Ag$_{4}$SnSb (#1) / ML-r2SCAN meta-GGA / cohesive energy with spin-orbit coupling 2.79 eV/atom
Rh3Sb (Pm-3m) / ML-r2SCAN meta-GGA / cohesive energy with spin-orbit coupling 4.80 eV/atom